Q: What does ML-r²SCAN give for the (10-12) surface of Zn2Pu2B4SeO13 (P-6)?
A: The ionization potential is 5.17 eV.

Task: estimate the ML-r2SCAN+rVV10 result for the (10-1) surface of Na2CS3 (sodium trithiocarbonate) (C2/c).
Answer: ionization potential 5.13 eV

Q: What does ML-r2SCAN+rVV10 give for the (010) surface of Hg3TeS2 (Cc)?
A: The ionization potential is 5.47 eV.

Q: What does ML-r²SCAN give for the (110) surface of Al2MgGeO6 (P21/c)?
A: The ionization potential is 7.27 eV.

Q: What does ML-r2SCAN+rVV10 give for the (210) surface of YSF (yttrium fluorosulfide) (Pmmn)?
A: The ionization potential is 6.06 eV.

Q: What does ML-r2SCAN+rVV10 give for the (01-12) surface of K4Ru(NO2)6 (R-3)?
A: The ionization potential is 5.10 eV.

Q: What does ML-r²SCAN give for the (102) surface of Li2BaSiTe4 (I-42m)?
A: The ionization potential is 5.02 eV.

Task: estimate the ML-r²SCAN result for the (10-1) surface of TiGe9O20 (C2/m).
Answer: ionization potential 8.01 eV

Task: estimate the ML-r²SCAN result for the (110) surface of SnMgAs2 (I-42d).
Answer: ionization potential 5.45 eV

Q: What does ML-r²SCAN give for the (21-30) surface of SnKP (P63mc)?
A: The ionization potential is 3.05 eV.

Q: What does ML-r2SCAN+D4 give for the (031) surface of La2AgF12 (P-1)?
A: The ionization potential is 9.03 eV.

Task: estimate the ML-r2SCAN+rVV10 result for the (001) surface of CsZnAlAs2 (I-4m2).
Answer: ionization potential 1.37 eV

Q: What does ML-r²SCAN give for the (120) surface of MgPb2O3 (Pnma)?
A: The ionization potential is 4.70 eV.

Q: What does ML-r²SCAN give for the (02-21) surface of K3PO3S (R3c)?
A: The ionization potential is 3.75 eV.

Q: What does ML-r2SCAN+rVV10 give for the (0001) surface of Pd2CsO3 (R-3m)?
A: The ionization potential is 1.38 eV.

Task: estimate the ML-r²SCAN result for the (101) surface of Os2Y5O12 (C2/m).
Answer: ionization potential 4.60 eV